Estimates for ideal, clean interfaces

surrogate r2SCAN+rVV10 run on YPtSb(110)/RbBr(110) interface finished: W_sep = 0.82 J/m2
surrogate r2SCAN+rVV10 run on TiC(100)/BaSiF₆(10-10) interface (remark: this method failed a lab check: work of separation) finished: W_sep = 0.44 J/m2
surrogate r2SCAN+rVV10 run on I41md TaAs(101) on I41/amd GdVO4(100) (remark: this method failed a lab check: work of separation) finished: W_sep = 1.36 J/m2
surrogate r2SCAN+rVV10 run on ZrC(100)/AgGaS₂(101) interface (remark: this method failed a lab check: work of separation) finished: W_sep = 1.13 J/m2
surrogate r2SCAN+rVV10 run on BaAg₅(10-10)/ZnF₂(101) interface (remark: this method failed a lab check: work of separation) finished: W_sep = 1.27 J/m2
surrogate r2SCAN+rVV10 run on TbPO₄(100)/Te(10-10) interface finished: W_sep = 0.31 J/m2
surrogate r2SCAN+rVV10 run on LaRh(111)/Au(100) interface finished: W_sep = 2.64 J/m2
surrogate r2SCAN+rVV10 run on Au(111)/ZnF₂(110) (rutile type) interface (remark: this method failed a lab check: a work of adhesion's change between two substrates) finished: W_sep = 0.47 J/m2
surrogate r2SCAN+rVV10 run on SrBiO₃(010)/ZnGa₂O₄(110) interface finished: W_sep = 2.2 J/m2
surrogate r2SCAN+rVV10 run on ZrMo₂O₈(20-1)/AlP(111)A interface finished: W_sep = 1.98 J/m2
surrogate r2SCAN+rVV10 run on Zr₅Ge₃(0001)/Cs₂Se₃(110) interface (remark: this method failed a lab check: work of separation) finished: W_sep = 2.18 J/m2
surrogate r2SCAN+rVV10 run on CaZn₂P₂(10-11)/SrS₂(100) interface finished: W_sep = 0.66 J/m2
surrogate r2SCAN+rVV10 run on Ni₂B(101)/Fe₂B(101) interface finished: W_sep = 4.89 J/m2
surrogate r2SCAN+rVV10 run on PrH₂(110)/Ti₃AlN(110) interface finished: W_sep = 2.56 J/m2
surrogate r2SCAN+rVV10 run on P4/mmm TiAl(110) on P-3m1 MgAl2C2(0001) (remark: this method failed a lab check: work of separation) finished: W_sep = 1.98 J/m2
surrogate r2SCAN+rVV10 run on LaGa₂(0001)/Ru(10-10) interface finished: W_sep = 3.89 J/m2
surrogate r2SCAN+rVV10 run on Fm-3m RbI(100) on Pm-3m LaAlO3(110) finished: W_sep = 0.33 J/m2
surrogate r2SCAN+rVV10 run on Pm-3m ScRh3(110) on Pm-3m AuZn(100) finished: W_sep = 3.81 J/m2
surrogate r2SCAN+rVV10 run on NbAs₂(20-1)/Nb₃B₂(111) interface finished: W_sep = 3.86 J/m2
surrogate r2SCAN+rVV10 run on TiSi₂(001) (Cmcm)/Mg₂Sn(111) interface (remark: this method failed a lab check: work of separation) finished: W_sep = 0.95 J/m2
surrogate r2SCAN+rVV10 run on Ag₃AsS₄(010)/Ho₂O₂Se(0001) interface finished: W_sep = 0.58 J/m2
surrogate r2SCAN+rVV10 run on Ta₃Al₂C(110)/Pd(111) interface finished: W_sep = 5.21 J/m2
surrogate r2SCAN+rVV10 run on Cmcm BaPd(010) on F-43m ErAuSn(110) (remark: this method failed a lab check: work of separation) finished: W_sep = 1.51 J/m2
surrogate r2SCAN+rVV10 run on LaMg₃(111)/AlN(0001)A interface (remark: this method failed a lab check: work of separation) finished: W_sep = 3.34 J/m2
surrogate r2SCAN+rVV10 run on Cmcm YGe3(021) on P-62m TaN(10-10) finished: W_sep = 2.65 J/m2
surrogate r2SCAN+rVV10 run on CuMnAs(001)/SmSI(0001) interface (remark: this method failed a lab check: work of separation) finished: W_sep = 0.55 J/m2
surrogate r2SCAN+rVV10 run on Ca₃SnO(100)/Sr₄P₂O(001) interface finished: W_sep = 0.83 J/m2
surrogate r2SCAN+rVV10 run on RhTe(10-10)/Ti₃Se₄(10-10) interface finished: W_sep = 1.19 J/m2
surrogate r2SCAN+rVV10 run on CoAl(110)/MoC(10−11) (tungsten carbide type) interface (remark: this method has passed no lab check, and failed one on pairs that react) finished: W_sep = 3.7 J/m2
surrogate r2SCAN+rVV10 run on TiAl₃(112)/Ta₅Ge₃(101) interface finished: W_sep = 3.35 J/m2
surrogate r2SCAN+rVV10 run on Hf(10-11)/PbS(111) interface (remark: this method failed a lab check: work of separation) finished: W_sep = 2.17 J/m2
surrogate r2SCAN+rVV10 run on YGe₃(010)/VRh₃(110) interface finished: W_sep = 4.35 J/m2